Estimates for ideal, clean interfaces

Fd-3m YRh2(111) on Pm-3m Ca3SnO(110) was studied in surrogate r2SCAN+rVV10 (remark: this method failed a lab check: work of separation), where its work of separation equals 2.42 J/m².
Within surrogate r2SCAN+rVV10, Pnma SrIn₂O₄(001) with an I4/mmm Pt₂Si(101) overlayer (remark: this method failed a lab check: work of separation) is found to have a work of separation of 1.5 J/m².
Within surrogate r2SCAN+rVV10, Mo(110) on TiB(101) (FeB structure) (remark: this method has passed no lab check, and failed one on pairs that react) is found to have a work of separation of 4.3 J/m².
Within surrogate r2SCAN+rVV10, P6₃/mmc Ta₂GaC(0001) with a Fd3̄m HfMo₂(111) overlayer is found to have a work of separation of 6.26 J/m².
Fm3̄m Rb₂S(111) with a Pmc2₁ AlInN₂(010) [wurtzite (10-10)] overlayer was studied in surrogate r2SCAN+rVV10, where its work of separation equals 0.74 J/m².
Pm3̄m YbPd(110) with an I4/mcm Ta₂B(001) overlayer was studied in surrogate r2SCAN+rVV10, where its work of separation equals 2.95 J/m².
C2/m In₂Ge₂O₇(010) with a Fm3̄m LiI(111) overlayer was studied in surrogate r2SCAN+rVV10, where its work of separation equals 1.23 J/m².
Within surrogate r2SCAN+rVV10, Fm-3m ScSb(100) on I41/amd Mo2N(001) is found to have a work of separation of 3.05 J/m².
Within surrogate r2SCAN+rVV10, P2₁/m TiS₃(001) with an Immm RbO(001) overlayer is found to have a work of separation of 0.39 J/m².
R3̄m Sr₃P₂O₈(011̄5) with a P6₃/mmc NiSb(101̄0) overlayer was studied in surrogate r2SCAN+rVV10 (remark: this method failed a lab check: work of separation), where its work of separation equals 0.37 J/m².
Within surrogate r2SCAN+rVV10, P4/mmm MnPd(001) with an I4̄ Ni₃P(110) overlayer is found to have a work of separation of 3.31 J/m².
R3̄m B₆As(101̄1) with a Pm3̄m TmIn₃(110) overlayer was studied in surrogate r2SCAN+rVV10 (remark: this method failed a lab check: work of separation), where its work of separation equals 2.66 J/m².